Approximate values: calculated results with some random noise added.

Note on the In0.5Ga0.5As/InP(001) heterojunction with an interfacial F interstitial (1.43×10¹⁴ per cm²): bulk-to-interface segregation energy ΔE_seg (InP bulk reference) with approximate HSE06 is -0.2 eV.
Within approximate HSE06, the bulk-to-interface segregation energy ΔE_seg (Si0.5Ge0.5 bulk reference) for phosphorus substituted for germanium or silicon at the interface of Si0.5Ge0.5 grown on Si(111) (1.95×10¹⁴ per cm²) (remark: the alloy is an ordered stand-in) comes to -0.18 eV.
For a system consisting of an interfacial Pb_Ge or Pb_Si defect in the Ge/Si(110) heterostructure (0.8×10¹⁴ per cm²), the approximate r²SCAN E_seg (from bulk Ge) is 0.0 eV.
With approximate HSE06, the bulk-to-interface segregation energy ΔE_seg (AlAs bulk reference) for N in place of As at the interface of AlAs on GaAs(001) (1.56×10¹⁴ per cm²) is about 0.00 eV.
